{"formula": "Sr6Zr2O9Te", "sg": "Fm-3m", "xc": "ML-hybrid DFT (HSE06)", "E_f [eV/atom]": -3.0}